At the ML-r²SCAN level, crystalline TaCd on amorphous HfO2 (remark: a learned potential made the glass) shows a work of adhesion Wad for rigid separation of 2.21 J/m².
According to ML-r²SCAN, a crystalline W₃ZrN₄ gate electrode on amorphous Al₂O₃, with 2 O/nm² at the interface (remark: a learned potential made the glass) has a work of adhesion Wad for rigid separation of 1.91 J/m².
According to ML-r²SCAN, a La₃Sn gate electrode on amorphous ZrO₂ (remark: a learned potential made the glass) has a work of adhesion Wad for rigid separation of 3.55 J/m².
According to ML-r²SCAN, crystalline Ni3NbN4 on amorphous HfSiO4 with 7 O/nm² between them (remark: a learned potential made the glass) has a work of adhesion Wad for rigid separation of 1.82 J/m².
According to ML-r²SCAN, a largely disordered IrSr gate electrode on amorphous Al₂O₃ (remark: a learned potential made the glass) has a work of adhesion Wad for rigid separation of 3.11 J/m².
At the ML-r²SCAN level, a MoZr gate electrode on amorphous HfO₂, with 2 O/nm² at the interface (remark: a learned potential made the glass) shows a work of adhesion Wad for rigid separation of 3.49 J/m².
At the ML-r²SCAN level, Hf3Lu on amorphous Al2O3 (remark: a learned potential made the glass) shows a work of adhesion Wad for rigid separation of 3.86 J/m².
According to ML-r²SCAN, an AgTi gate electrode on amorphous Al₂O₃, with 7 O/nm² at the interface (remark: a learned potential made the glass) has a work of adhesion Wad for rigid separation of 2.85 J/m².
At the ML-r²SCAN level, Be3Pt on amorphous Al2O3 (remark: a learned potential made the glass) shows a work of adhesion Wad for rigid separation of 2.92 J/m².
At the ML-r²SCAN level, a Pt₃Ni gate electrode on amorphous HfO₂ (remark: a learned potential made the glass) shows a work of adhesion Wad for rigid separation of 1.74 J/m².
At the ML-r²SCAN level, a CaMn gate electrode on amorphous Al₂O₃ (remark: a learned potential made the glass) shows a work of adhesion Wad for rigid separation of 2.49 J/m².
According to ML-r²SCAN, an YMo gate electrode on amorphous Al₂O₃ (remark: a learned potential made the glass) has a work of adhesion Wad for rigid separation of 3.19 J/m².
According to ML-r²SCAN, crystalline ScTaC2 on amorphous HfO2 with 2 O/nm² between them (remark: a learned potential made the glass) has a work of adhesion Wad for rigid separation of 3.75 J/m².
According to ML-r²SCAN, a CaLa gate electrode on amorphous SiO₂ (remark: a learned potential made the glass) has a work of adhesion Wad for rigid separation of 3.14 J/m².
According to ML-r²SCAN, a crystalline Zr₃YN₄ gate electrode on amorphous ZrO₂, with 4.5 O/nm² at the interface (remark: a learned potential made the glass) has a work of adhesion Wad for rigid separation of 5.12 J/m².
At the ML-r²SCAN level, a crystalline AgNbN₂ gate electrode on amorphous ZrO₂ (remark: a learned potential made the glass) shows a work of adhesion Wad for rigid separation of 1.90 J/m².
According to ML-r²SCAN, a Sb₃Sr gate electrode on amorphous Al₂O₃ (remark: a learned potential made the glass) has a work of adhesion Wad for rigid separation of 1.05 J/m².
At the ML-r²SCAN level, a largely disordered AlPt gate electrode on amorphous HfSiO₄ (remark: a learned potential made the glass) shows a work of adhesion Wad for rigid separation of 1.55 J/m².
At the ML-r²SCAN level, a HfSn gate electrode on amorphous Al₂O₃ (remark: a learned potential made the glass) shows a work of adhesion Wad for rigid separation of 1.13 J/m².
According to ML-r²SCAN, largely disordered NiSr on amorphous Al2O3 (remark: a learned potential made the glass) has a work of adhesion Wad for rigid separation of 2.84 J/m².
At the ML-r²SCAN level, GaIn on amorphous HfSiO4 (remark: a learned potential made the glass) shows a work of adhesion Wad for rigid separation of 0.30 J/m².
According to ML-r²SCAN, a Mg₃Ba gate electrode on amorphous SiO₂ (remark: a learned potential made the glass) has a work of adhesion Wad for rigid separation of 1.91 J/m².
At the ML-r²SCAN level, an Al₃Re gate electrode on amorphous ZrO₂, with 7 O/nm² at the interface (remark: a learned potential made the glass) shows a work of adhesion Wad for rigid separation of 3.12 J/m².
According to ML-r²SCAN, a crystalline W₃VN₄ gate electrode on amorphous Al₂O₃ (remark: a learned potential made the glass) has a work of adhesion Wad for rigid separation of 1.19 J/m².